ML-HSE06 + SOC gives Si0.90625Sn0.09375/As on GaAs(110) (remark: this method failed a lab check) an electron barrier from the first layer into the second of 0.25 eV.
ML-HSE06 + SOC gives the In$_{0.75}$Ga$_{0.25}$As$_{0.3125}$P$_{0.6875}$/Cd$_{0.875}$Mg$_{0.125}$S$_{0.8125}$Te$_{0.1875}$ interface on a (110) InP substrate (remark: this method failed a lab check) an electron barrier from the first layer into the second of 0.05 eV.
ML-HSE06 + SOC predicts that In0.75Ga0.25As/In0.6875Ga0.3125As0.5625Sb0.4375 on AlSb(110) (remark: this method failed a lab check) has an electron barrier from the first layer into the second of 0.37 eV.
ML-HSE06 + SOC predicts that the In$_{0.3125}$Ga$_{0.6875}$As$_{0.1875}$Sb$_{0.8125}$/GaAsSb (75% Sb) interface on a (110) GaSb substrate (remark: this method failed a lab check) has an electron barrier from the first layer into the second of -0.11 eV.
ML-HSE06 + SOC gives the In$_{0.0625}$Al$_{0.375}$Ga$_{0.5625}$Sb/In$_{0.0625}$Al$_{0.625}$Ga$_{0.3125}$Sb interface on a (001) GaSb substrate (remark: this method failed a lab check) an electron barrier from the first layer into the second of 0.13 eV.
ML-HSE06 + SOC predicts that the GaAsSb (68.75% Sb)/GaAs interface on a (001) In$_{0.375}$Al$_{0.625}$As substrate (remark: this method failed a lab check) has an electron barrier from the first layer into the second of -0.34 eV.
ML-HSE06 + SOC gives In0.125Ga0.875As/In0.4375Al0.5625As0.25P0.75 on GaAs(001) (remark: this method failed a lab check) an electron barrier from the first layer into the second of 0.32 eV.
ML-HSE06 + SOC gives ZnO/Al0.625Ga0.375N on GaN(0001) (remark: this method failed a lab check) an electron barrier from the first layer into the second of 1.13 eV.
ML-HSE06 + SOC predicts that the In$_{0.1875}$Al$_{0.1875}$Ga$_{0.625}$As/SiGe (3.125% Ge) interface on a (001) Ge substrate (remark: this method failed a lab check) has an electron barrier from the first layer into the second of -0.66 eV.
ML-HSE06 + SOC predicts that the InGaAs (37.5% In)/GaAsP (75% P) interface on a (110) GaAs substrate (remark: this method failed a lab check) has an electron barrier from the first layer into the second of 0.43 eV.
ML-HSE06 + SOC predicts that the In$_{0.1875}$Al$_{0.125}$Ga$_{0.6875}$P/AlGaAs (50% Al) interface on a (001) Ge substrate (remark: this method failed a lab check) has an electron barrier from the first layer into the second of 0.23 eV.
ML-HSE06 + SOC gives the In$_{0.5625}$Al$_{0.4375}$As$_{0.875}$Sb$_{0.125}$/AlAsSb (75% Sb) interface on a (001) GaSb substrate (remark: this method failed a lab check) an electron barrier from the first layer into the second of 0.72 eV.
ML-HSE06 + SOC predicts that the SiGe (68.75% Ge)/In$_{0.875}$Ga$_{0.125}$As$_{0.125}$P$_{0.875}$ interface on a (001) InP substrate (remark: this method failed a lab check) has an electron barrier from the first layer into the second of 0.13 eV.
ML-HSE06 + SOC gives the In$_{0.625}$Al$_{0.0625}$Ga$_{0.3125}$P/AlAs interface on a (001) InP substrate (remark: this method failed a lab check) an electron barrier from the first layer into the second of 0.17 eV.
ML-HSE06 + SOC gives the ZnSTe (43.75% Te)/Al$_{0.25}$Ga$_{0.75}$As$_{0.8125}$Sb$_{0.1875}$ interface on a (110) GaAs substrate (remark: this method failed a lab check) an electron barrier from the first layer into the second of -0.10 eV.
ML-HSE06 + SOC gives In0.625Al0.375As0.9375Sb0.0625/GaAs0.0625P0.3125Sb0.625 on In0.125Al0.875Sb(001) (remark: this method failed a lab check) an electron barrier from the first layer into the second of 0.14 eV.